In$_{0.3125}$Al$_{0.25}$Ga$_{0.4375}$As/Al$_{0.125}$Ga$_{0.875}$As$_{0.6875}$Sb$_{0.3125}$ interface, strained to InP (001)
functional: ML-HSE06 + SOC
remark: this method failed a lab check
conduction band lineup (Al$_{0.125}$Ga$_{0.875}$As$_{0.6875}$Sb$_{0.3125}$ measured from In$_{0.3125}$Al$_{0.25}$Ga$_{0.4375}$As): 0.11 eV

Rb$_{3}$Cu$_{7}$O$_{5}$ in P-62c
functional: ML-r²SCAN+U+rVV10
remark: without LO-TO splitting
highest-frequency Γ mode without LO–TO splitting: 689 cm-1

Hf6ZnB10Mo4 in Fmm2, (113) facet
functional: ML-BEEF-vdW, on RPBE's structures
ΔE$_{ads}$ of H* (DFT, BEEF-vdW): -0.88 eV

(110) La$_{2}$MnO$_{4}$ surface in I4/mmm
functional: ML-r2SCAN meta-GGA
γ$_{surf}$: 0.85 J m-2

ScNiRhZn in P4$_{1}$2$_{1}$2
functional: ML-r2SCAN meta-GGA
heat of formation: -0.62 eV/atom

neodymium oxytelluride in I4/mmm
functional: ML-r2SCAN meta-GGA
remark: 4f levels left out
predicted E$_{gap}$: 2.02 eV

Sc$_{6}$Zn$_{10}$In$_{2}$SiN$_{16}$ in Pc
functional: ML-HSE06 hybrid DFT
predicted E$_{gap}$: 2.65 eV

RhAs/GaSb (100)
functional: ML-r²SCAN with HSE06 band edges
remark: this method failed a lab check
electron barrier height: 0.42 eV

Sn(100) on WO3(−101) (monoclinic tungsten trioxide structure)
functional: ML-r²SCAN+rVV10 with HSE06 band edges
electron barrier height: 0.00 eV

SrCuMgF$_{6}$ in P-31c, substitutional niobium impurity at the magnesium site ($\mathrm{Nb_{Mg}}$), in the growth that favours it most
functional: ML-r²SCAN with HSE06 band edges
remark: further charges may be stable
midgap formation energy: 1.76 eV

(110) Cr$_{2}$FeGa surface in Fm-3m
functional: ML-RPBE
hydrogen adsorption energy calculated with the RPBE functional: -0.67 eV

(103) FeRh$_{3}$Li$_{2}$ surface in P4/mmm
functional: ML-r2SCAN meta-GGA
γ$_{surf}$: 1.77 J m-2

PbHClF2 in P2_1/m
functional: ML-r2SCAN meta-GGA
CBM effective mass: 0.71 m_0

BaSr3Mg in I4mm
functional: ML-r²SCAN+rVV10
shear modulus G: 7.4 GPa

Cu$_{15}$Ga$_{4}$Ge in P4/mmm
functional: ML-r2SCAN meta-GGA
intraband plasma frequency: 7.77 eV

(0001) CdPdO$_{3}$ surface in R-3
functional: ML-r²SCAN+rVV10
ionization potential (IP): 5.80 eV